Rough figures, taken from calculations and perturbed at random

[approximate r²SCAN] rutile germanium oxide, interstitial Pd (Pd_i) diffusion, neutral: migration barrier Em in the [0 0 1] direction = 0.34 eV
[approximate HSE06] 4H-silicon carbide, interstitial Co (Co_i) diffusion, neutral, unpaired electrons: 1: migration energy in the (0 0 1) plane = 1.63 eV
[approximate r²SCAN] fcc iridium, vacancy-mediated Mg diffusion on the Ir sublattice: 3D migration barrier = 2.51 eV
[approximate r²SCAN] rutile titania, interstitial Br (Br_i) diffusion, -1 charge state (remark: In r2SCAN another form that isn't compact lies up to 0.2 eV below the one that the barrier counts from; The lowest form's or the saddle's largest moves, in the smaller cell and then in HSE06, add up to over 0.8 Å, so HSE06's value is less sure): 3D migration barrier = 1.55 eV